# Neural-network predictions for materials that may not exist (not simulated directly)

## Y2Ni4Ga3Sn in No. 115
ML-DFT (r2SCAN) results
predicted E_gap: 0.0 eV

## Ba3BiSnO4 in No. 12
ML-DFT (r2SCAN) results
predicted E_gap: 0.0 eV

## La3Zn3Ni2 in No. 12
ML-DFT (r2SCAN) results
predicted E_gap: 0.0 eV

## Pb2CoTeO6 in R-3
ML-r²SCAN+U results
predicted E_gap: 2.6 eV

## K3Cu4F12 in No. 204
ML-DFT (r2SCAN) results
predicted E_gap: 0.0 eV

## La3ONS2 in No. 12
ML-DFT (r2SCAN) results
predicted E_gap: 2.2 eV

## Li3WOS3Br in No. 29
ML-r²SCAN+rVV10 results
predicted E_gap: 2.5 eV

## NiPd6Se4 in No. 18
ML-DFT (r2SCAN) results
predicted E_gap: 0.0 eV

## lithium scandium oxide in No. 44
ML-r²SCAN+rVV10 results
predicted E_gap: 4.1 eV

## Mn5PdPt4 in No. 47
ML-DFT (r2SCAN) results
predicted E_gap: 0.0 eV

## CoTi5S10 in No. 146
ML-DFT (r2SCAN) results
predicted E_gap: 0.0 eV

## InTiSbO6 in No. 43
ML-r²SCAN+rVV10 results
predicted E_gap: 2.7 eV

## Zn7CoAg8Sn4 in Cm
ML-DFT (r2SCAN) results
predicted E_gap: 0.0 eV

## CuAuZn6 in P-1
ML-DFT (r2SCAN) results
predicted E_gap: 0.0 eV

## C14H12N2O4S in No. 4
ML-r²SCAN+rVV10 results
predicted E_gap: 3.0 eV

## Mo2Cr3Fe in R-3m
ML-DFT (r2SCAN) results
predicted E_gap: 0.0 eV

## HfTe2Br2F14 in No. 1
ML-r²SCAN+rVV10 results
predicted E_gap: 3.3 eV

## LaPtCu in No. 164
ML-DFT (r2SCAN) results
predicted E_gap: 0.0 eV

## Ca3YSc3Te8 in No. 166
ML-r²SCAN+rVV10 results
predicted E_gap: 0.0 eV

## YGaPb8 in No. 176
ML-DFT (r2SCAN) results
predicted E_gap: 0.0 eV

## Ti2SbO3 in No. 189
ML-DFT (r2SCAN) results
predicted E_gap: 0.0 eV

## La3Sc2Si6Sn9B in C2/m
ML-DFT (r2SCAN) results
predicted E_gap: 0.0 eV

## Rh3TlPbSe2 in No. 166
ML-r²SCAN+rVV10 results
predicted E_gap: 0.0 eV

## MoMn2Pt9 in P4/mmm
ML-DFT (r2SCAN) results
predicted E_gap: 0.0 eV